# Values estimated by a neural network for materials that may not exist

hexagonal La3ZnGa3Ge2 [P-62m, #189] | ML-r2SCAN | absorption of a small sphere in water (400 to 700 nm) 11.2 μm²/μm³
monoclinic Mg6GaIn2 [C2/c, #15] | ML-r2SCAN | absorption of a small sphere in water (400 to 700 nm) 6.33 μm²/μm³
orthorhombic HfIr6Si5 [Immm, #71] | ML-r2SCAN | absorption of a small sphere in water (400 to 700 nm) 11.9 μm²/μm³
Hf2Sc2Sn2GeC [Pm] | ML-r2SCAN | absorption of a small sphere in water (400 to 700 nm) 13.8 μm²/μm³